Machine-learning estimates, not calculations

Task: estimate the ML-estimated r2SCAN+rVV10 result for the RbO(011)/AlGaN2(100) [wurtzite (11-20)] interface.
Answer: work of separation 0.5 J/m²

Q: What does ML-estimated r2SCAN+rVV10 give for the NbGa3(001)/IrO2(100) interface?
A: The work of separation is 3.3 J/m².

Q: What does ML-estimated r2SCAN+rVV10 give for P42/mnm RuO2(110) on I4/m Ti5Te4(100)?
A: The work of separation is 1 J/m².

Task: estimate the ML-estimated r2SCAN+rVV10 result for Cmcm ZrSi2(001) on Pm-3m HoMg(110).
Answer: work of separation 2.5 J/m²

Task: estimate the ML-estimated r2SCAN+rVV10 result for the Ti2AlC(0001)/PtCoO2(0001) interface.
Answer: work of separation 7.3 J/m²

Task: estimate the ML-estimated r2SCAN+rVV10 result for the bcc W(110)/CoGe(110) interface.
Answer: work of separation 4.6 J/m²

Q: What does ML-estimated r2SCAN+rVV10 give for the WB(001)/W5Si3(100) interface?
A: The work of separation is 3 J/m².

Q: What does ML-estimated r2SCAN+rVV10 give for the TaB2(10-12)/W2B(101) interface?
A: The work of separation is 4.3 J/m².

Task: estimate the ML-estimated r2SCAN+rVV10 result for the IrO2(101)/Mo2N(100) interface.
Answer: work of separation 3.5 J/m²

Task: estimate the ML-estimated r2SCAN+rVV10 result for the Cu2ZnSiS4(110)/KErS2(10-11) interface.
Answer: work of separation 0.5 J/m²

Task: estimate the ML-estimated r2SCAN+rVV10 result for the TiSe(10-10)/Cu(100) interface.
Answer: work of separation 1.5 J/m²

Task: estimate the ML-estimated r2SCAN+rVV10 result for the Ni3S2(10-11)/NbRh3(100) interface.
Answer: work of separation 3.2 J/m²

Task: estimate the ML-estimated r2SCAN+rVV10 result for I213 Hg3S2Cl2(100) on I4/mmm Ba3In2O6(001).
Answer: work of separation 0.8 J/m²

Task: estimate the ML-estimated r2SCAN+rVV10 result for P63/mmc Ti2AlC(0001) on Fm-3m Co2MnAl(100).
Answer: work of separation 4.6 J/m²

Q: What does ML-estimated r2SCAN+rVV10 give for Pm-3m LaMg(100) on Pnma Nb2C(011)?
A: The work of separation is 2.3 J/m².

Q: What does ML-estimated r2SCAN+rVV10 give for La(111) on WO3(010) (monoclinic tungsten trioxide structure) (remark: this method failed a lab check: a work of adhesion's change between two substrates)?
A: The work of separation is 3.1 J/m².